ML-r2SCAN+rVV10 predicts that InScTe₃ (space group Cmc2₁) has a Poisson's ratio of 0.272. ML-HSE06 predicts that SbMnO(AsO4) (space group P-1) has an electronic zero-frequency reflectivity R(0) of 0.101. ML-r²SCAN gives Rb2MoO4 (space group C2/m) an average ħω_LO of 27.4 meV. ML-r²SCAN predicts that Co₂Ta₂Hf₂BO₇ (space group P4/mmm) has a crystallographic density Dx of 9.9 g/cm³. ML-r²SCAN predicts that Ga₇InCdLi₄P₁₀ (space group F4̄3m) has a Fröhlich polaron constant α of conduction electrons of 0.321. ML-r2SCANh predicts that SnCuBaKSe₄ (space group Cmc2₁) has an average volume per atom of 29.5 Å³/atom. ML-r2SCAN shifted to the HSE06 gap gives BScO₃ (space group P6₃/mmc) a static electronic birefringence of 0.053. ML-r²SCAN gives a (201̄)-oriented surface of FeNb₃Sc₂ (space group C2/m) an azimuthally averaged tensile surface stress of 1.32 N/m.